ML-r2SCAN shifted to the HSE06 gap gives Ag2NO3 (Pbca) a direct optical absorption coefficient α at λ = 589 nm of 0.0 per μm.